Calculated results with some random noise added

{"compound": "ferroelectric orthorhombic HfO2", "system": "complex of a C_O substitution and fluorine replacing an oxygen atom", "method": "approximate HSE06", "transition level above valence band (+1/-1) [eV]": 2.72}
{"compound": "Al2O3", "space_group": "R-3c", "system": "interstitial Ta atoms, q = +5, corundum", "method": "approximate r2SCAN", "remark": "1 of the search's elastic bands or relaxations gave no result, which could hide a lower path; In r2SCAN a form with the displaced host atom further from the guest, or the host further rearranged, lies up to 0.3 eV below the lowest compact form", "energy barrier for diffusion (excluding formation) (along [0 0 1]) [eV]": 5.16}
{"compound": "monoclinic ZrO2", "space_group": "P21/c", "system": "Sr substituting for Zr", "method": "approximate HSE06", "remark": "the host may rearrange around Sr_Zr(+2); the host may rearrange around Sr_Zr(0)", "E(+2/0) − E_VBM [eV]": 0.35}
{"compound": "4H-SiC", "system": "one Si atom in place of a host C atom in the first coordination shell of Ga occupying one Si site", "method": "approximate HSE06", "remark": "Ga_Si–Si_C can rearrange into a lower defect", "binding energy for Ga_Si(-1) + Si_C(0) → Ga_Si–Si_C(-1) [eV]": -0.48}
{"compound": "beta-Ga2O3", "system": "zirconium substituting for gallium paired with an oxygen interstitial", "method": "approximate HSE06", "binding energy of the neutral pair [eV]": 2.04}
{"compound": "HfZrO4", "space_group": "Pc", "system": "nearest-neighbor pair of a Ta atom occupying a Hf site and substitutional Al on the Hf sublattice, an ordered alloy", "method": "approximate HSE06", "remark": "the host may rearrange around Al_Hf–Ta_Hf(+2)", "transition level below conduction band (+2/+1) [eV]": 5.2}
{"compound": "wurtzite AlN", "system": "Be on Al's site next to Ca on Al's site", "method": "approximate HSE06", "remark": "the host may rearrange around Be_Al–Ca_Al(+2)", "binding energy (positive if they attract) (Be_Al(0) + Ca_Al(+1) + h⁺ → Be_Al–Ca_Al(+2)) [eV]": 1.37}